Surrogate-model predictions

Compound & Symmetry & Case & Theory & Result \\
\hline
4H-SiC & - & P-on-C substitution as a nearest neighbour of the As_C substitutional defect & estimated HSE06 & binding energy at E_F = mid-gap -0.5 eV \\
monoclinic HfO2 & - & complex of yttrium in place of one hafnium atom and an extra, interstitial manganese atom & estimated HSE06 & Fermi-level-dependent binding energy at the host's own trapped hole's level 0.86 eV \\
alpha-Al2O3 & R-3c & 1NN complex of Cu substituting for Al with an extra H atom between lattice sites & ML-predicted HSE06 & pair binding energy for a Fermi level at mid-gap 1.89 eV \\
diamond cubic Si & Fd-3m & complex of an Ag_Si substitution and an extra, interstitial Co atom & ML-predicted HSE06 & binding energy of the pair in charge state +1 0.7 eV \\